At the ML-r2SCAN+rVV10 level, BiSi2Se6 (P2_1/c) (300 K) shows a κ_lat without phonon-isotope scattering of 0.76 W/mK.
At the ML-DFT (PBEsol) level, Zr4Al3Zn3Ir (Pm-3m) shows a bulk elastic modulus of 128 GPa.
At the ML-r2SCAN meta-GGA level, Pt2NiPd6 (Fmmm) shows a ΔHf of -0.02 eV per atom.
According to ML-r2SCAN meta-GGA, SrAlSbO5 (P-1) has a static dielectric constant κ of 10.1.
According to ML-DD-RSH-CAM, Mg on Ga's site in Ga2SiS (I-42d) (remark: further charges may be stable) has a (0/-) charge transition level above the VBM of 0.79 eV.
According to ML-r2SCAN meta-GGA, the Tc3Pt/a-ZrO2 interface, interfacial oxygen 4.5 nm⁻² (remark: a learned potential made the glass; this method failed a lab check) has an effective work function of 4.81 eV.
At the ML-r2SCAN with HSE06 band edges level, Mn replacing Fe (Mn_Fe) in ReO3-type iron trifluoride (Pm-3m) (growth conditions giving the lowest defect formation energy) (remark: further charges may be stable) shows an E_form (EF at midgap) of -0.01 eV.
According to an ML model of the study of a defect (r2SCAN+rVV10, against HSE06's band edges), Bi on Si's site in Sc2SiTe5 (C2/m) (remark: further charges may be stable) has a formation energy of the defect with the Fermi level at mid-gap, under growth conditions that favour it of 0.86 eV.
At the ML-r2SCAN with HSE06 band edges level, the H interstitial (H_i) in BaZn2Sb2 (Pnma) (growth conditions giving the lowest defect formation energy) (remark: further charges may be stable) shows an E_form (EF at midgap) of 1.39 eV.
At the ML-r2SCAN meta-GGA level, the (0001) surface of Nb2VB6 (R-3m) shows a ΔE_O* (r2SCAN) of -1.48 eV.
At the ML-r2SCAN+rVV10 level, tetragonal ZrAl3(001)/orthorhombic Ba2ZnAs2(010) (remark: this method failed a lab check) shows a separation work of 1.03 J/m2.
At the ML-r2SCAN meta-GGA level, Mg3PbSe3O (P-42m) shows an estimated Eg of 0.99 eV.
At the ML-r2SCAN meta-GGA level, SrPbCuZn (R3m) shows a ΔHf of -0.26 eV per atom.
According to ML-r2SCAN+rVV10, the (111) surface of hafnium digermanide (Fddd) has a surface formation energy of 1.54 J/m2.
According to ML-r2SCAN meta-GGA, the (101) surface of SrY6Al6CuNi4 (I4mm) has a ΔE_H* (r2SCAN) of -1.01 eV.
According to ML-r2SCAN with HSE06's shift, amorphous silicon aluminum yttrium oxynitride (Si0.5Al0.35Y0.15O0.803N0.631) (remark: a learned potential made the glass; this method failed a lab check) has an estimated band gap energy by the Tauc method of 4.80 eV.
According to ML-r2SCAN meta-GGA, Sc4Zr8N15 (C2/m) has an estimated Eg of 0.00 eV.
At the ML-r2SCAN meta-GGA level, amorphous Ni71Sn29 oxynitride with 33% N (remark: a learned potential made the glass) shows an εs of 17.7.
According to ML-DD-RSH-CAM, N replacing O (N_O) in Ca2Al2Hf2O9 (Pbcn) (remark: further charges may be stable) has a (0/-) charge transition level above the VBM of 3.84 eV.
According to ML-r2SCAN meta-GGA, amorphous Si64Y32Al4 oxynitride with 26% N (remark: a learned potential made the glass) has an estimated band gap including tail states of 3.71 eV.
According to ML-r2SCAN meta-GGA, Hg2GaBi (I-42d) has an elastic shear modulus of 10.5 GPa.
According to ML-DFT (PBEsol), the (210) surface of ZrGe (Pnma) has a surface formation energy of 1.34 J/m2.
At the ML-r2SCAN meta-GGA level, Sr5P4 (Cmce) shows a CBM effective mass of 1.47 m_e.
At the ML-r2SCAN meta-GGA level, Cs2RbHg2F7 (I4/mmm) shows a hole eff. mass of 1.42 m_e.